Estimates, from a fitted model

fwiw the ML-estimated lattice constant a of HoSb2Ga4 (I4/mmm, #139) is 2.23 ångströms
fwiw the ML-estimated refractive index of N2H8PtF6 is 1.5
fwiw the ML-estimated formation enthalpy per atom of P3Ru2Br15 is -0.48 eV atom⁻¹
fwiw the ML-estimated formation enthalpy per atom of CoLaS3 is -1.4 eV atom⁻¹
fwiw the ML-estimated fundamental band gap of Hg2Ge3Se8 is 1.55 eV
fwiw the ML-estimated thermal conductivity κ of As0.96Sn0.04Se is 1.43 W/(m K)
fwiw the ML-estimated volume modulus of SnC2 is 98 gigapascals
fwiw the ML-estimated formation enthalpy per atom of Pr0.1Sm0.9CoO2.982 is -2.6 eV atom⁻¹